Neural-network predictions for materials that may not exist (not first-principles results):

Within ML-r2SCAN+U, Nd₃Ge₃O₈Se₂ [P2₁/m, No. 11] is found to have an effective mass (holes) of 3.4 m_e. Within ML-r2SCAN+U+rVV10, Cr₂InGaSb₂H₁₂ [C2, No. 5] is found to have an effective mass (holes) of 1.66 m_e. Within ML-r2SCAN, NaO₂ (sodium superoxide) [Immm, No. 71] is found to have an effective mass (holes) of 3.8 m_e. Co₂CrTi₃(PO₄)₆ [R3, No. 146] was studied in ML-r2SCAN+U, where its effective mass (holes) equals 19.9 m_e. Within ML-r2SCAN+U, NiSc2SbO6 [P1] is found to have an effective mass (holes) of 12.2 m_e. Within ML-r2SCAN, rubidium manganese oxide (Rb₃MnO₂) [P4₁2₁2, No. 92] is found to have an effective mass (holes) of 14.7 m_e. calcium titanium oxide (CaTi₁₁O₂₀) [Pm, No. 6] was studied in ML-r2SCAN+U, where its effective mass (holes) equals 14.9 m_e. Within ML-r2SCAN+rVV10, Fr2SeBr6 [Fm-3m] is found to have an effective mass (holes) of 2.11 m_e.